Estimated by a model fitted to DFT

When diffusion of C-site Cr via C vacancies in carborundum (space group P6₃mc, No. 186) (4H, neutral charge state) is calculated with ML-DFT (r2SCAN), the migration barrier is 5.11 eV.